ML estimates for materials that may not exist (not simulated directly)

When Sb in W at 500 K is calculated with ML-r²SCAN, the segregation free energy at grain boundaries (ΔF_seg) is -1.8 eV.

When Li solute in hcp Co at 600 K is calculated with ML-r²SCAN, the segregation free energy at grain boundaries (ΔF_seg) is -0.2 eV.

We ran ML-r²SCAN on W-doped Ta at 850 K and found that its segregation free energy at grain boundaries (ΔF_seg) is -0.1 eV.

We ran ML-r²SCAN on S-doped Cu at 500 K and found that its segregation free energy at grain boundaries (ΔF_seg) is -1.0 eV.

We ran ML-r²SCAN on Be-doped Rh at 800 K and found that its segregation free energy at grain boundaries (ΔF_seg) is -0.6 eV.

We ran ML-r²SCAN on Ca-doped Co at 550 K and found that its segregation free energy at grain boundaries (ΔF_seg) is -1.5 eV.

When B in Al at 750 K is calculated with ML-r²SCAN, the segregation free energy at grain boundaries (ΔF_seg) is -0.8 eV.

When Pd-doped Co at 600 K is calculated with ML-r²SCAN, the segregation free energy at grain boundaries (ΔF_seg) is -0.3 eV.